Machine-learning estimates, not calculations

With estimated HSE06, we obtain for the nearest-neighbour configuration of Sr occupying one La site and P on the O sublattice in rhombohedral LaAlO3 (space group R-3c) (remark: shallow levels aren't counted) a charge transition level (+2/0) below the conduction band minimum of 3.21 eV.